Crystal & Space group & System & Functional & Remark & Result \\
\hline
orthorhombic Hf3 Na1 Th4 & Pmmm & - & ML-r2SCAN & - & interband contribution to ε2 at 1.25 eV 41.9 \\
orthorhombic As2 Ba2 Ca1 K3 P1 & Amm2 & - & ML-r2SCAN + SOC & - & valence-band spin-splitting constant 0.1035 eV Å \\
tetragonal Ge1 Mg2 O4 Zn1 & I-42m & zirconium dopant on a germanium site (Zr_{Ge}) & ML-r2SCAN with HSE06 band edges & further charges may be stable & (+1/0) CTL below the CBM 0.75 eV \\
tetragonal Ca1 F11 Na2 & I4/mcm & - & ML-r2SCAN & - & mh* (ab plane) 9.9 m_e \\